Rough figures, taken from calculations and perturbed at random.

Approximate HSE06+SOC | In0.75Ga0.25As0.875P0.125/In0.25Al0.0625Ga0.6875As on InP(001) | valence-band edge of In<sub>0.75</sub>Ga<sub>0.25</sub>As<sub>0.875</sub>P<sub>0.125</sub> above that of In<sub>0.25</sub>Al<sub>0.0625</sub>Ga<sub>0.6875</sub>As | -0.07 eV
Applied to CdSe0.5Te0.5/Zn0.5Mg0.5Te on CdSe0.5Te0.5(001), approximate HSE06+SOC gives the valence-band edge of CdSe<sub>0.5</sub>Te<sub>0.5</sub> above that of Zn<sub>0.5</sub>Mg<sub>0.5</sub>Te as about 0.00 eV.
If approximate HSE06+SOC is used for the Al<sub>0.0625</sub>Ga<sub>0.9375</sub>As<sub>0.5625</sub>Sb<sub>0.4375</sub>/Al<sub>0.75</sub>Ga<sub>0.25</sub>As<sub>0.6875</sub>Sb<sub>0.3125</sub> interface, pseudomorphic on InP(001), the resulting valence-band edge of Al<sub>0.0625</sub>Ga<sub>0.9375</sub>As<sub>0.5625</sub>Sb<sub>0.4375</sub> above that of Al<sub>0.75</sub>Ga<sub>0.25</sub>As<sub>0.6875</sub>Sb<sub>0.3125</sub> is 0.46 eV.
Checked the approximate HSE06+SOC valence-band edge of AlAs above that of Al<sub>0.6875</sub>Ga<sub>0.3125</sub>As for AlAs/Al0.6875Ga0.3125As on Al0.6875Ga0.3125As(001) and got -0.4 eV.
The valence-band edge of In<sub>0.25</sub>Al<sub>0.6875</sub>Ga<sub>0.0625</sub>N above that of Al<sub>0.125</sub>Ga<sub>0.875</sub>N that approximate HSE06+SOC assigns to the In<sub>0.25</sub>Al<sub>0.6875</sub>Ga<sub>0.0625</sub>N/Ga<sub>0.875</sub>Al<sub>0.125</sub>N interface, pseudomorphic on GaN(0001) (remark: this method failed a lab check: barrier for holes) is about -0.21 eV.
